Surrogate-model predictions for real and hypothetical materials.

When the junction between In0.8125Ga0.1875As0.9375P0.0625 and InxAl1−xAs (x = 0.5), pseudomorphic on AlAs0.55Sb0.45(001) is calculated with ML-HSE06 + spin-orbit coupling (remark: this method failed a lab check), the Ev(first layer) - Ev(second layer) is 0.32 eV. We ran ML-r²SCAN and r²SCAN+rVV10 on tetragonal InGa2CuGe2P6 [P-42m, No. 111] and found that its electronic contribution to the dielectric constant is 11.7. When P(i) in tetragonal GeB3 [P-4m2, No. 115] is calculated with an ML model of the study of a defect (r²SCAN, against HSE06's band edges) (remark: further charges may be stable), the defect formation energy E_f (EF at midgap, most favorable chemical potentials) is 5.27 eV. When MgZr3Ir4 [R-3m] is calculated with ML-r²SCAN, the formation energy is -0.83 eV/atom. We ran ML-r²SCAN+rVV10 on orthorhombic Zn2SbTe [Pmn2_1, No. 31] and found that its plasma frequency is 3.49 eV. When amorphous HfO2 covered by crystalline NbAuC2 is calculated with ML-r²SCAN (remark: a learned potential made the glass), the work of separation with slabs frozen at the interface geometry is 1.33 J m-2. When triclinic Cu13Zn2 [P-1, No. 2] is calculated with ML-r²SCAN+rVV10, the formation energy is -0.02 eV/atom. We ran ML-r²SCAN on Ni2GeO3 [Pna21] and found that its predicted E_gap is 0.92 eV. When LiSrBO3 [P21/c] is calculated with ML-r²SCAN (remark: without LO-TO splitting), the highest phonon wavenumber at q = 0 (without LO–TO splitting) is 1310 1/cm. We ran ML-r²SCAN+rVV10 on the tetragonal MgP2 (321) surface [I4_122, No. 98] and found that its surface energy per unit area is 0.89 J m-2. We ran ML-r²SCAN on the tetragonal Cs2CoN (102) surface [I4/mcm, No. 140] and found that its surface energy per unit area is 0.18 J m-2. We ran ML-r²SCAN on K7NaAu8S16 [P-1] and found that its r2SCAN high-frequency relative permittivity is 5.21. We ran ML-BEEF-vdW, on RPBE's structures on the orthorhombic CaPdSi2 (110) surface [Cmcm, No. 63] and found that its BEEF-vdW adsorption energy of CO is -0.73 eV. When orthorhombic Zn2PN3 [Imm2, No. 44] (temperature: 300) is calculated with ML-r²SCAN, the Tr(κL)/3 of the isotopically pure material at room temperature (BTE, r2SCAN functional) is 41 W m⁻¹ K⁻¹. When the (201) surface plane of vigezzite (CaNb2O6) (from the bulk band edges) is calculated with ML-HSE06, the VBM depth below vacuum is 7.64 eV. When cubic Li3TaS4 [P-43m, No. 215] is calculated with ML-r²SCAN+rVV10, the effective mass (holes) is 2.21 m_e.